Surrogate-model predictions for materials that may not exist

Q: What does ML-r²SCAN give for LiAsN2 (Pna21, no. 33)?
A: The conduction-band effective mass is 0.47 m_0.

Q: What does ML-r²SCAN+rVV10 give for PdTiF6 (I4/mmm, no. 139)?
A: The predicted band gap is 1.60 eV.

Task: estimate the ML-r²SCAN result for PdKCsN2 (C2/m, no. 12) (temperature: 300).
Answer: average LTC at 300 K excluding isotope scattering, from r2SCAN Boltzmann transport calculations 2.06 W m⁻¹ K⁻¹

Q: What does ML-r²SCAN+rVV10 give for MoZn3N4 (Pc, no. 7)?
A: The shear elastic modulus is 64 GPa.

Task: estimate the ML-HSEsol result for Hg3Ga2S2Cl4 (C2/m).
Answer: optical dielectric constant 4.47

Q: What does ML-r²SCAN+rVV10 give for glassy P47Te20Se33 (remark: a learned potential made the glass)?
A: The density is 4.02 g cm⁻³.

Task: estimate the ML-r²SCAN result for Ti and Mg on each other's sites in Mg2TiO4 (I-42d) (charge: 0).
Answer: energy cost of swapping two nearby atoms 1.68 eV

Task: estimate the ML-RPBE result for a Ta2RuB4(101) slab (Immm, no. 71).
Answer: adsorption energy of atomic hydrogen at the GGA-RPBE level -0.48 eV

Task: estimate the ML-r²SCAN and HSE06 result for MoW12Sc7O48 (P1, no. 1).
Answer: εs 7.3

Q: What does ML-PBEsol give for an ordered TiGe1.5Si0.5(112) slab (Pmma, no. 51)?
A: The work function Φ is 4.46 eV.

Task: estimate the ML-r²SCAN result for SnAgGaCrS6 (P-1, no. 2).
Answer: hole mass 1.92 m_0

Task: estimate the ML-r²SCAN with HSE06 band edges result for the TaNi3–InGaP2 (001) interface (remark: this method failed a lab check).
Answer: Schottky barrier Φn 0.84 eV

Task: estimate the ML-r²SCAN with HSE06 band edges result for an O interstitial (O(i)) in GaZnPO (P21, no. 4) (remark: further charges may be stable).
Answer: (1+/0) CTL above the VBM 0.26 eV

Task: estimate the ML-r²SCAN result for a Ga2CdHg3Te2Cl6(010) slab (P-1, no. 2).
Answer: E_surf 0.12 J m⁻²

Task: estimate the ML-r²SCAN result for a neutral N vacancy (V(N)) in RuZr31Sc8N40 (P4/m, no. 83) (N-rich).
Answer: ΔEf 0.89 eV

Q: What does ML-r²SCAN give for InPd2Au2 (Immm, no. 71)?
A: The predicted band gap is 0.00 eV.